Output of a DFT surrogate for possibly hypothetical materials (not simulated directly).

Calculations on Mn8H8FN3Se (No. 2) with ML-r2SCAN+rVV10 shifted to the HSE06 gap yield a direct absorption onset at α = 10 μm⁻¹ of 2.53 eV.
Calculations on HgMgS2 (I-42d) with ML-r2SCAN yield an effective d_33 along the optimum direction of 8.8 pC/N.